A fitted model's guesses for real and hypothetical materials.

## Co2(SO3)F2 (Pnma, no. 62), T = 300 K
ML-r2SCAN+U results
τ_median of heat-conducting phonons: 6.2 ps

## barium vanadium oxide (Ba2V2O7) (C2/m, no. 12), T = 300 K
ML-r²SCAN results
τ_median of heat-conducting phonons: 2.23 ps

## Sr2Mg2NbFeSi5O18 (P-1, no. 2), T = 300 K
ML-r2SCAN+U results
τ_median of heat-conducting phonons: 5.0 ps

## cesium barium tantalum sulfide (Cs2BaTa2S7) (I4/mmm, no. 139), T = 300 K
ML-r²SCAN results
τ_median of heat-conducting phonons: 6.5 ps

## PtSiSb (Pbca, no. 61), T = 300 K
ML-r²SCAN results
τ_median of heat-conducting phonons: 49 ps

## AgAlGeS4 (I-4, no. 82), T = 300 K
ML-r2SCAN+rVV10 results
τ_median of heat-conducting phonons: 26.2 ps

## cesium palladium chloride (Cs2PdCl4) (P4/mmm, no. 123), T = 300 K
ML-r2SCAN+rVV10 results
τ_median of heat-conducting phonons: 8.5 ps

## Sr3TeRuO6 (C2/c, no. 15), T = 300 K
ML-r2SCAN+U results
τ_median of heat-conducting phonons: 8.6 ps

## gold mercury indium selenide (AuHgInSe3) (Cm, no. 8), T = 300 K
ML-r2SCAN+rVV10 results
τ_median of heat-conducting phonons: 3.73 ps

## sodium lithium oxide (NaLiO) (P4/nmm, no. 129), T = 300 K
ML-r²SCAN results
τ_median of heat-conducting phonons: 1.35 ps

## zinc phosphide (ZnP2) (P2_1/c, no. 14), T = 300 K
ML-r²SCAN results
τ_median of heat-conducting phonons: 91 ps

## Zn2ScSbTe6 (R3, no. 146), T = 300 K
ML-r²SCAN results
τ_median of heat-conducting phonons: 20.1 ps